Properties predicted by machine learning for materials that may not exist (not first-principles results).

Q: What does ML-DFT-r2SCAN give for hafnium oxide with a crystalline Ti₃HfN₄ overlayer (remark: a learned potential made the glass)?
A: The work per unit area to separate the interface without relaxation is 2.01 J m⁻².

Q: What does ML-DFT-HSE06 give for the (11-20) hexagonal GaAs surface (space group P6₃mc) (from the bulk band edges)?
A: The VBM depth below vacuum is 5.20 eV.

Task: estimate the ML-DFT-r2SCAN result for rhombohedral Mg₉Si₅ (space group R-3c).
Answer: ω_p 1.03 eV

Q: What does ML-DFT-HSE06 give for F substituting for Se (F_Se) in hexagonal WSe₂ (space group P6₃/mmc) (remark: further charges may be stable)?
A: The (+1/0) CTL above the VBM is 0.71 eV.

Q: What does ML-r2SCAN, quasi-harmonic to first order give for Zr5Ge2C2N (space group P4/mmm)?
A: The direction-averaged linear expansion coefficient α_L(300 K) computed with the r2SCAN functional is 7.7 ppm/°C.

Task: estimate the ML-HSEsol result for orthorhombic Zn₈CdSe₉ (space group P2₁2₁2₁).
Answer: high-frequency dielectric constant ε_∞ 6.08

Task: estimate the ML-DFT-HSE06 result for C on Sb's site in YPtSb (space group F-43m) (remark: further charges may be stable).
Answer: (0/−1) CTL above the VBM 0.00 eV

Task: estimate the ML-DFT-r2SCAN result for the (2 1 1) tetragonal Gd₇V₈SbO₃₂ surface (space group I-4).
Answer: surface formation energy 0.83 J m⁻²

Q: What does ML-DFT-r2SCAN give for rhombohedral La₂SmMg₉ (space group R-3m)?
A: The formation energy is -0.09 eV/atom.

Q: What does ML-DFT-r2SCAN give for tetragonal Ba₉In₆PdO₂₀ (space group P4/mmm)?
A: The high-frequency dielectric constant ε_∞ is 4.71.

Q: What does ML-DFT-r2SCAN give for hafnium silicate with a crystalline HfMoC₂ overlayer (remark: a learned potential made the glass)?
A: The work per unit area to separate the interface without relaxation is 1.29 J m⁻².

Task: estimate the ML-r2SCAN+rVV10 with HSE06 band edges result for lanthanum scandate (100) with a Cu₃Au (100) overlayer (remark: this method failed a lab check).
Answer: n-type Schottky barrier 2.28 eV

Task: estimate the ML-DFT-r2SCAN result for the (1 1 1) orthorhombic Pd₅Au₄Sn surface (space group Cmmm).
Answer: vacuum work function 4.88 eV

Q: What does ML-DD-RSH-CAM give for Cr on the Sn site (Cr_Sn) in monoclinic KCrSnS₄ (space group Pm) (remark: further charges may be stable)?
A: The (+1/0) CTL above the VBM is 0.17 eV.

Q: What does ML-r2SCAN+rVV10 with HSE06 band edges give for gallium antimonide (100) with a dysprosium dihydride (111) overlayer (remark: this method failed a lab check; 4f levels left out)?
A: The n-type Schottky barrier is 0.48 eV.

Q: What does ML-DFT-HSE06 give for InNi5BPbO9 (space group Pmn21)?
A: The estimated energy band gap is 2.63 eV.

Q: What does ML-DFT-r2SCAN give for tetragonal Ba₂SrHg₂ (space group P4/mmm)?
A: The estimated energy band gap is 0.00 eV.

Task: estimate the ML-DFT-HSE06 result for a Li vacancy defect (Vac_Li) in cubic Ag₃Li₂Si₃P₆ (space group I-43m) (remark: further charges may be stable).
Answer: (0/−1) CTL above the VBM 0.04 eV

Q: What does ML-DFT-r2SCAN give for Pd4Ag3Ga2 (space group P-3m1)?
A: The bulk modulus is 141 GPa.

Task: estimate the ML-DFT-r2SCAN result for iridium ditelluride/SiGe (100).
Answer: interfacial energy σ 0.55 J m⁻²

Q: What does ML-r2SCAN+rVV10 give for Al4Te4SeS (space group P21/c)?
A: The hole effective mass is 1.47 mₑ.

Q: What does ML-r2SCAN+rVV10 give for the (100) surface of La2SiTe (space group I41/amd)?
A: The vacuum work function is 3.53 eV.

Q: What does ML-HSE06 + spin-orbit coupling give for the ZnS₀.₃₁₂₅Te₀.₆₈₇₅/Si₀.₇₈₁₂₅Ge₀.₂₁₈₇₅ heterojunction on InP(001) (remark: this method failed a lab check)?
A: The conduction band lineup (Si₀.₇₈₁₂₅Ge₀.₂₁₈₇₅ measured from ZnS₀.₃₁₂₅Te₀.₆₈₇₅) is -0.86 eV.

Task: estimate the ML-r2SCAN and r2SCAN+rVV10 result for orthorhombic ZnBeO₂ (space group Pmn2₁).
Answer: high-frequency dielectric constant ε_∞ 3.58